Machine-learning estimates, not calculations

1. monoclinic hafnium dioxide (space group No. 14), Na_i-W_Hf associate: ML-estimated HSE06 (remark: shallow levels aren't counted) (2-/3-) defect level above the top of the valence band 5.55 eV